| Compound | Space group | Case | Method | Remark | Result |
|---|---|---|---|---|---|
| 1L ZrS2/Ta2Se interface | - | - | ML-r²SCAN+rVV10 | - | unrelaxed separation energy per unit area 0.43 J/m^2 |
| GaPtS4 | P2_1/m | - | ML-r2SCAN meta-GGA | - | ΔHf -0.44 eV atom⁻¹ |
| interface of In0.5625Ga0.4375As0.9375P0.0625 with AlP0.6875As0.3125, (001) orientation, at the in-plane lattice constant of GaAs | - | - | ML-HSE06 + spin-orbit coupling | this method failed a lab check | conduction band offset Ec(AlAs0.3125P0.6875) − Ec(In0.5625Ga0.4375As0.9375P0.0625) 0.19 eV |
| Zr3N4 | R-3m | (0001) surface, from the bulk band edges | ML-r2SCAN meta-GGA | - | VBM depth below vacuum 5.91 eV |
| interface of Ga0.625In0.375As with In0.4375Al0.4375Ga0.125As, (110) orientation, at the in-plane lattice constant of In0.5Ga0.5As | - | - | ML-HSE06 + spin-orbit coupling | this method failed a lab check | conduction band offset Ec(In0.4375Al0.4375Ga0.125As) − Ec(In0.375Ga0.625As) 0.45 eV |
| C12H16Y2O5 | P-1 | - | ML-r²SCAN+rVV10 | - | mh* 7.9 mₑ |
| In(101) bonded to IrSi(010) | - | - | ML-r²SCAN+rVV10 | this method failed a lab check | W_sep 2.22 J/m^2 |
| Hf3In2Ge3 | Cmcm | - | ML-HSE06 hybrid DFT | - | predicted bandgap energy 0.00 eV |
| Ta2MoZnO8 | P4_2/mcm | - | ML-r2SCAN meta-GGA | - | static εr 57.9 |
| amorphous silicon aluminum oxynitride (Si0.88Al0.12O1.435N0.337) | - | - | ML-r²SCAN+rVV10 | a learned potential made the glass | mass density (ρ) 2.48 g/cc |
| monolayer SnO on Au(111) | - | - | ML-r²SCAN+rVV10 | - | unrelaxed separation energy per unit area 1.12 J/m^2 |
| SrRb4P2Se8 | Ibam | (010) face | ML-r²SCAN+rVV10 | - | surface energy σ 0.29 J/m^2 |
| amorphous Mo0.81Al0.13Nb0.06 alloy | - | - | ML-r2SCAN meta-GGA | a learned potential made the glass | formation energy relative to the pure elements 0.21 eV atom⁻¹ |
| a-Zn0.52Zr0.48O1.48 | - | - | ML-r²SCAN+rVV10 | a learned potential made the glass | Young's modulus (Y) 116 GPa |
| amorphous Al38Si37Y25 oxynitride with 18% N | - | - | an ML model of a learned potential | - | mass density (ρ) 3.45 g/cc |
| a-Si0.67Ti0.2Y0.13O1.94 | - | - | ML-r2SCAN meta-GGA | a learned potential made the glass | energy of formation (E_form) -3.06 eV atom⁻¹ |
| CoY6F2 | P-62m | - | ML-r2SCAN meta-GGA | - | ΔHf -1.18 eV atom⁻¹ |
| In2Mg5Ba | Immm | - | ML-r2SCAN meta-GGA | - | predicted bandgap energy 0.00 eV |
| amorphous tellurium aluminum oxynitride (Te0.67Al0.33O1.015N0.547) | - | - | ML-r2SCAN meta-GGA | a learned potential made the glass | energy of formation (E_form) -1.44 eV atom⁻¹ |
| Ho4C2As | Cmcm | - | ML-r2SCAN meta-GGA | - | plasma frequency 1.54 eV |
| I-43d Bi4Si3O12(100) on C2/m Ca3V2O8(201) | - | - | ML-r²SCAN+rVV10 | this method failed a lab check | W_sep 0.99 J/m^2 |
| Cu(100) (Fm-3m)/TiO2(100) (P4_2/mnm) interface | - | - | ML-r²SCAN+rVV10 with HSE06 band edges | this method failed a lab check | Schottky barrier to the conduction band 0.44 eV |
| Ga3Ca3N5 | P-1 | - | ML-r2SCAN meta-GGA | - | mean κ_lat at 300 K with no phonon–isotope scattering (r2SCAN phonon BTE) 3.9 W/(m·K) |
| Ge(100) (Fd-3m) with a ZnO(10-10) (P6_3mc) overlayer, fit 4 | - | - | ML-r²SCAN+rVV10 with HSE06 band edges | - | valence band offset Ev(ZnO) − Ev(Ge) -2.58 eV |
| K3Na3P8Ir4Rh4 | P4mm | - | ML-r2SCAN meta-GGA | - | bulk modulus K 61 GPa |
| Sn2Ca3S7 | P6_3 | - | ML-r²SCAN+rVV10 | - | mh* 2.81 mₑ |
| AlGa2InSb4 | Pmn2_1 | K_i | an ML model of the study of a defect (r²SCAN+rVV10, against HSE06's band edges) | further charges may be stable | mid-gap defect formation energy in the most favourable chemical-potential limit 2.24 eV |
| Al3ZnSc6 | P2_1/m | - | ML-r2SCAN meta-GGA | - | rigidity modulus 43.3 GPa |
| Ba2SrB2O6 | C2/m | - | ML-r2SCAN meta-GGA | - | mh* 2.44 mₑ |
| amorphous aluminum silicon phosphorus oxynitride (Al0.4Si0.33P0.27O1.407N0.352) | - | - | ML-r²SCAN with HSE06's shift | a learned potential made the glass; this method failed a lab check | predicted optical band gap Eg from the Tauc plot 5.90 eV |
| CuV4S6I2 | C2/m | - | ML-r2SCAN meta-GGA | - | ΔHf -0.95 eV atom⁻¹ |
| Fm-3m Ag(111) on I4/mmm Bi2O2Te(103) | - | - | ML-r²SCAN+rVV10 | this method failed a lab check | W_sep 1.04 J/m^2 |